GaAs0.3125Sb0.6875/AlAs0.5625Sb0.4375 on Al0.375Ga0.625Sb(001)
functional: ML-HSE06 + spin-orbit coupling
remark: this method failed a lab check
band offset VBM(GaAs0.3125Sb0.6875) − VBM(AlAs0.5625Sb0.4375): 0.54 eV